Output of a DFT surrogate for real and hypothetical materials:

the SiGe (Ge content 90.625%)/GaAsP (P content 18.75%) heterojunction, (001) orientation, at the in-plane lattice constant of GaAs was studied in ML-HSE06+SOC (remark: this method failed a lab check), where its valence band step from the second layer to the first layer equals 0.56 eV. the In0.1875Al0.625Ga0.1875P/In0.5625Ga0.4375As0.875Sb0.125 heterojunction, (001) orientation, at the in-plane lattice constant of InP was studied in ML-HSE06+SOC (remark: this method failed a lab check), where its valence band step from the second layer to the first layer equals -0.67 eV. the InGaP (In content 81.25%)/InAlAs (In content 31.25%) heterojunction, (110) orientation, at the in-plane lattice constant of GaP0.25Sb0.75 was studied in ML-HSE06+SOC (remark: this method failed a lab check), where its valence band step from the second layer to the first layer equals -0.11 eV. Within ML-HSE06+SOC, the In0.25Ga0.75As0.625Sb0.375/GaSb heterojunction, (001) orientation, at the in-plane lattice constant of GaSb (remark: this method failed a lab check) is found to have a valence band step from the second layer to the first layer of -0.14 eV. Within ML-HSE06+SOC, the GaAs/In0.1875Al0.3125Ga0.5P heterojunction, (001) orientation, at the in-plane lattice constant of Al0.0625Ga0.9375Sb (remark: this method failed a lab check) is found to have a valence band step from the second layer to the first layer of 0.41 eV. the Si0.46875Ge0.46875Sn0.0625/SiGe (Ge content 65.625%) heterojunction, (001) orientation, at the in-plane lattice constant of Si0.25Ge0.75 was studied in ML-HSE06+SOC (remark: this method failed a lab check), where its valence band step from the second layer to the first layer equals -0.02 eV. the Al0.0625Ga0.9375As0.5P0.5/InGaSb (In content 56.25%) heterojunction, (001) orientation, at the in-plane lattice constant of In0.375Al0.625As was studied in ML-HSE06+SOC (remark: this method failed a lab check), where its valence band step from the second layer to the first layer equals -1.11 eV. Within ML-HSE06+SOC, the Al0.3125Ga0.6875P0.6875Sb0.3125/InGaAs (In content 87.5%) heterojunction, (001) orientation, at the in-plane lattice constant of InP (remark: this method failed a lab check) is found to have a valence band step from the second layer to the first layer of 0.04 eV. InAs/MgSe0.75Te0.25 on GaSb(001) was studied in ML-HSE06+SOC (remark: this method failed a lab check), where its valence band step from the second layer to the first layer equals 1.17 eV. the AlGaSb (Al content 75%)/AlGaSb (Al content 31.25%) heterojunction, (001) orientation, at the in-plane lattice constant of InAs was studied in ML-HSE06+SOC (remark: this method failed a lab check), where its valence band step from the second layer to the first layer equals -0.19 eV. the ZnMgS (Zn content 6.25%)/AlPSb (Sb content 18.75%) heterojunction, (110) orientation, at the in-plane lattice constant of Sn was studied in ML-HSE06+SOC (remark: this method failed a lab check), where its valence band step from the second layer to the first layer equals -2.09 eV. Within ML-HSE06+SOC, the In0.125Al0.875As0.875P0.125/In0.3125Ga0.6875As0.6875P0.3125 heterojunction, (001) orientation, at the in-plane lattice constant of InP (remark: this method failed a lab check) is found to have a valence band step from the second layer to the first layer of -0.38 eV. InAs0.9375P0.0625/GaSb on GaAs(110) was studied in ML-HSE06+SOC (remark: this method failed a lab check), where its valence band step from the second layer to the first layer equals -0.75 eV. Within ML-HSE06+SOC, Al0.1875Ga0.8125As/Al0.375Ga0.625As0.75P0.25 on InAs(110) (remark: this method failed a lab check) is found to have a valence band step from the second layer to the first layer of 0.12 eV. Within ML-HSE06+SOC, the Al0.4375Ga0.5625P0.6875Sb0.3125/In0.375Ga0.625As0.5625P0.4375 heterojunction, (001) orientation, at the in-plane lattice constant of GaAs (remark: this method failed a lab check) is found to have a valence band step from the second layer to the first layer of 0.11 eV. the In0.5Al0.5As0.125P0.875/Al0.8125Ga0.1875As0.875Sb0.125 heterojunction, (001) orientation, at the in-plane lattice constant of GaAs was studied in ML-HSE06+SOC (remark: this method failed a lab check), where its valence band step from the second layer to the first layer equals -0.50 eV. Within ML-HSE06+SOC, the SiGe (Ge content 50%)/SiGe (Ge content 31.25%) heterojunction, (001) orientation, at the in-plane lattice constant of Si (remark: this method failed a lab check) is found to have a valence band step from the second layer to the first layer of 0.19 eV. the InGaAs (In content 31.25%)/In0.25Al0.75As0.125P0.875 heterojunction, (001) orientation, at the in-plane lattice constant of In0.5625Al0.4375As was studied in ML-HSE06+SOC (remark: this method failed a lab check), where its valence band step from the second layer to the first layer equals 0.57 eV. Within ML-HSE06+SOC, the Si0.25Ge0.6875Sn0.0625/Al0.75Ga0.25As0.875P0.125 heterojunction, (001) orientation, at the in-plane lattice constant of GaAs (remark: this method failed a lab check) is found to have a valence band step from the second layer to the first layer of 1.00 eV. In0.125Al0.875As/In0.25Al0.5625Ga0.1875As0.75P0.25 on GaAs(001) was studied in ML-HSE06+SOC (remark: this method failed a lab check), where its valence band step from the second layer to the first layer equals -0.07 eV. the MgTe/HgCdTe (Hg content 6.25%) heterojunction, (001) orientation, at the in-plane lattice constant of CdTe was studied in ML-HSE06+SOC (remark: this method failed a lab check), where its valence band step from the second layer to the first layer equals -0.70 eV. Within ML-HSE06+SOC, the GaAs/In0.0625Ga0.9375As0.9375P0.0625 heterojunction, (001) orientation, at the in-plane lattice constant of Si (remark: this method failed a lab check) is found to have a valence band step from the second layer to the first layer of 0.00 eV. the InGaAs (In content 25%)/AlAsSb (Sb content 37.5%) heterojunction, (001) orientation, at the in-plane lattice constant of GaAs was studied in ML-HSE06+SOC (remark: this method failed a lab check), where its valence band step from the second layer to the first layer equals -0.04 eV. Within ML-HSE06+SOC, the In0.6875Al0.3125As0.75Sb0.25/GaSb heterojunction, (001) orientation, at the in-plane lattice constant of GaSb (remark: this method failed a lab check) is found to have a valence band step from the second layer to the first layer of -0.48 eV.